Estimated by a model fitted to DFT

According to ML-predicted r²SCAN+rVV10, ErSb(100) on a cubic TaN(100) substrate has a W_sep of 1.6 J/m^2.
At the ML-predicted r²SCAN+rVV10 level, Ti₂C(100) on a Ti₈C₅(011̄2) substrate shows a W_sep of 4.6 J/m^2.
At the ML-predicted r²SCAN+rVV10 level, P-3m1 HfTe2(0001) on Cmcm YSi(111) shows a W_sep of 0.8 J/m^2.
At the ML-predicted r²SCAN+rVV10 level, P42/mnm SnO2(110) on F-43m YNiBi(110) shows a W_sep of 1.7 J/m^2.
According to ML-predicted r²SCAN+rVV10, Ni₃N(0001) on a Cu₂ZnGeSe₄(001) substrate (remark: this method failed a lab check: work of separation) has a W_sep of 1.9 J/m^2.
According to ML-predicted r²SCAN+rVV10, Ni(001) on LaInO3(010) (orthorhombic perovskite structure) (remark: this method failed a lab check: a work of adhesion's change between two substrates) has a W_sep of 2.5 J/m^2.
At the ML-predicted r²SCAN+rVV10 level, NiSi(001) on a BeTe(110) substrate (remark: this method failed a lab check: work of separation) shows a W_sep of 1 J/m^2.
At the ML-predicted r²SCAN+rVV10 level, IrSi(010) on a Pt₃Si(110) substrate shows a W_sep of 3.6 J/m^2.
At the ML-predicted r²SCAN+rVV10 level, Ca₃SnO(110) on a BaSnO₃(110) substrate shows a W_sep of 1.5 J/m^2.
According to ML-predicted r²SCAN+rVV10, VNi₃(101) on an Y₂BiO₂(103) substrate has a W_sep of 2.5 J/m^2.
According to ML-predicted r²SCAN+rVV10, ZnSe(111)B on a Bi₂Te₃(0001) substrate has a W_sep of 0.4 J/m^2.
At the ML-predicted r²SCAN+rVV10 level, P-3m1 Co2AlSi2(01-11) on Fm-3m NbC(100) shows a W_sep of 2 J/m^2.
According to ML-predicted r²SCAN+rVV10, Cmc21 WP2(010) on P6/mmm YGa2(11-20) has a W_sep of 2 J/m^2.
According to ML-predicted r²SCAN+rVV10, P6/mmm YGa2(0001) on I4/mcm Ta5Si3(211) has a W_sep of 2.8 J/m^2.
At the ML-predicted r²SCAN+rVV10 level, Cu(111) on a Co₂Al₉(101) substrate shows a W_sep of 3 J/m^2.
At the ML-predicted r²SCAN+rVV10 level, MgAu(111) on a Si(100) substrate (remark: this method failed a lab check: work of separation) shows a W_sep of 2.2 J/m^2.
According to ML-predicted r²SCAN+rVV10, Ta₂C(011̄1) on an As₂Se₃(010) substrate (remark: this method failed a lab check: work of separation) has a W_sep of 2 J/m^2.
According to ML-predicted r²SCAN+rVV10, V₃S(110) on a BaNbO₃(110) substrate has a W_sep of 1.7 J/m^2.
At the ML-predicted r²SCAN+rVV10 level, Fe₂B(001) on a Sr₃SiO(010) substrate (remark: this method failed a lab check: work of separation) shows a W_sep of 1.9 J/m^2.
At the ML-predicted r²SCAN+rVV10 level, TaSb₂(201̄) on a KAuO₂(011) substrate (remark: this method failed a lab check: work of separation) shows a W_sep of 0.6 J/m^2.
At the ML-predicted r²SCAN+rVV10 level, Fm-3m CaTe(100) on I41/amd HfSiO4(110) shows a W_sep of 0.5 J/m^2.
According to ML-predicted r²SCAN+rVV10, Fm-3m HfB12(111) on P-31c Ti3O(0001) has a W_sep of 8.7 J/m^2.
At the ML-predicted r²SCAN+rVV10 level, I41/amd WB(112) on Fm-3m Co(100) shows a W_sep of 4.8 J/m^2.
At the ML-predicted r²SCAN+rVV10 level, AlPO₄(101̄0) on a CdAs₂(110) substrate shows a W_sep of 0.6 J/m^2.
At the ML-predicted r²SCAN+rVV10 level, the fluorite-structured ThO₂(110)–Au(001) interface (remark: this method failed a lab check: a work of adhesion's change between two substrates) shows a W_sep of 1 J/m^2.
According to ML-predicted r²SCAN+rVV10, cubic C(111) on a BAs(100) substrate has a W_sep of 4 J/m^2.
At the ML-predicted r²SCAN+rVV10 level, ThN(100) on a Ni₂B(211) substrate shows a W_sep of 3.2 J/m^2.
According to ML-predicted r²SCAN+rVV10, HoTl(110) on a BaF₂(111) substrate (remark: this method failed a lab check: work of separation) has a W_sep of 0.8 J/m^2.
According to ML-predicted r²SCAN+rVV10, Cc Cu2SiS3(010) on Fdd2 Ba3P4(100) has a W_sep of 1.2 J/m^2.
At the ML-predicted r²SCAN+rVV10 level, P63/mmc Zr(0001) on Pm-3m YB6(110) shows a W_sep of 4.3 J/m^2.
At the ML-predicted r²SCAN+rVV10 level, FePt(001) on a Pr₂O₂Te(101) substrate (remark: this method failed a lab check: work of separation) shows a W_sep of 1.6 J/m^2.